Approximate values: calculated results with some random noise added.

With the approximate r²SCAN+rVV10 with HSE06 band edges functional, the electron barrier from the lower sheet into the upper for the 2D heterostructure HfNI/HfSSe works out to 0.82 eV.
Next is the 2D heterostructure ZrNBr/BiClTe, where approximate r²SCAN+rVV10 with HSE06 band edges puts the electron barrier from the lower sheet into the upper at about -0.1 eV.
Result for the 2D heterostructure WTeSe/PdSe2, approximate r²SCAN+rVV10 with HSE06 band edges level, electron barrier from the lower sheet into the upper: -0.08 eV.
For the 2D heterostructure BiBrTe/MgAl2Se4, the electron barrier from the lower sheet into the upper expected from approximate r²SCAN+rVV10 with HSE06 band edges is -1.15 eV.
Our approximate r²SCAN+rVV10 with HSE06 band edges estimate of the electron barrier from the lower sheet into the upper for the 2D heterostructure SrFI/MoSi2N4 is 2.1 eV.
For reference, the approximate r²SCAN+rVV10 with HSE06 band edges electron barrier from the lower sheet into the upper for the 2D heterostructure GaS/TiNBr is 1.84 eV.
What does approximate r²SCAN+rVV10 with HSE06 band edges give for the electron barrier from the lower sheet into the upper of the 2D heterostructure GaS/W0.25Mo0.75Se2? about -0.2 eV.
